These calculated values have been blurred a little, so none is exact.

The approximate hybrid DFT (HSE06) result for the (+1/0) thermodynamic transition level below the conduction band edge of the Pt_Si-As_Si associate in elemental silicon (Si) is about 0.34 eV.
The approximate hybrid DFT (HSE06) prediction for the (+3/+2) thermodynamic transition level below the conduction band edge of the W_Hf-Ba_Hf associate in monoclinic hafnium(IV) oxide (P2₁/c) (remark: the host may rearrange around Ba_Hf–W_Hf(+2); the host may rearrange around Ba_Hf–W_Hf(+3)) is 5.15 eV.
Applied to the Al_Si-Al_Si associate in zircon (ZrSiO₄) (remark: the host may rearrange around Al_Si–Al_Si(+1)), approximate hybrid DFT (HSE06) gives the (+1/0) thermodynamic transition level below the conduction band edge as 5.34 eV.
What does approximate hybrid DFT (HSE06) give for the (+1/0) thermodynamic transition level below the conduction band edge of the Hᵢ-N_O associate in sinoite (disilicon dinitride oxide)? about 6.6 eV.
In this work, the (+3/+2) thermodynamic transition level below the conduction band edge for the As_B-As_B associate in cubic boron monoarsenide (F4̄3m) at the approximate hybrid DFT (HSE06) level is about 1.58 eV.
We report the approximate hybrid DFT (HSE06) (+2/0) thermodynamic transition level below the conduction band edge for the La_Hf-C_O associate in monoclinic hafnium(IV) oxide (P2₁/c) as 2.9 eV.
For the (+1/0) thermodynamic transition level below the conduction band edge for the Liᵢ-La_Hf associate in monoclinic hafnium(IV) oxide, the approximate hybrid DFT (HSE06) value is 4.9 eV.
Using approximate hybrid DFT (HSE06), we find that the (+1/0) thermodynamic transition level below the conduction band edge for the V_O-F_O associate in monoclinic zirconium(IV) oxide is 0.3 eV.
In approximate hybrid DFT (HSE06), the (0/−1) thermodynamic transition level below the conduction band edge associated with Be on Ga's site next to In on Ga's site in beta-Ga2O3 (C2/m) is 3.2 eV.
Checked the approximate hybrid DFT (HSE06) (+5/+3) thermodynamic transition level below the conduction band edge for the S_O-Li_Zn associate in zinc monoxide (ZnO) (remark: Li_Zn–S_O(+5) can rearrange into a lower defect; Li_Zn–S_O(+5) may not be converged; Li_Zn–S_O(+3) has rearranged away from the named sites; Li_Zn–S_O(+3) may not be converged) and got 2.24 eV.
The approximate hybrid DFT (HSE06) (−2/−3) thermodynamic transition level below the conduction band edge for As on Ge's site next to a vacancy of Ge in diamond-cubic Ge (Fd-3m) is -0.13 eV.
